SrSn0.75Ge0.25O3/PbHf0.25Ge0.75O3 on NdGaO3(001)
functional: an ML model of a dielectric-dependent hybrid + spin-orbit coupling
remark: this method failed a lab check
conduction band lineup (PbHf0.25Ge0.75O3 measured from SrSn0.75Ge0.25O3): 0.13 eV